Estimated by a model fitted to DFT

{"formula": "chalcopyrite MgGeAs2(100) on top of cubic RbAu(100)", "xc": "ML-predicted r2SCAN+rVV10", "work of separation [J/m²]": 1.2}
{"formula": "hexagonal MgB2(10-11) on top of orthorhombic NiGe(101)", "xc": "ML-predicted r2SCAN+rVV10", "work of separation [J/m²]": 2.6}
{"formula": "tetragonal MnPd(001) on top of tetragonal YSi2(001)", "xc": "ML-predicted r2SCAN+rVV10", "work of separation [J/m²]": 4.24}
{"formula": "cubic MgAu(110) on top of tetragonal TaP(103)", "xc": "ML-predicted r2SCAN+rVV10", "work of separation [J/m²]": 1.65}